PaPO<sub>3</sub>SeMg<sub>3</sub> (10-10) surface (P6<sub>3</sub>) by ML-r²SCAN -> ionization energy 4.71 eV
BaCa<sub>4</sub>Ti<sub>8</sub>Cd<sub>3</sub>O<sub>24</sub> (10-1) surface (P2<sub>1</sub>/c) by ML-r²SCAN -> ionization energy 6.10 eV
Tl<sub>2</sub>SeO (110) surface (P4/mbm) by ML-r2SCAN+rVV10 -> ionization energy 4.69 eV
Sc<sub>2</sub>In<sub>4</sub>O<sub>9</sub> (11-20) surface (P-3c1) by ML-r²SCAN -> ionization energy 6.27 eV
Nb2O3Br4 (C2/c), (10-1) surface by ML-r2SCAN+D4 -> ionization energy 7.13 eV
Y<sub>3</sub>Cr<sub>6</sub>Hg<sub>4</sub>Se<sub>2</sub>S<sub>12</sub> (110) surface (Imma) by ML-r²SCAN -> ionization energy 4.94 eV
Mg<sub>2</sub>ZnO<sub>2</sub>S (110) surface (Cmc2<sub>1</sub>) by ML-r²SCAN -> ionization energy 6.33 eV
ZnPbO<sub>3</sub> (0001) surface (R-3) by ML-r2SCAN+rVV10 -> ionization energy 7.17 eV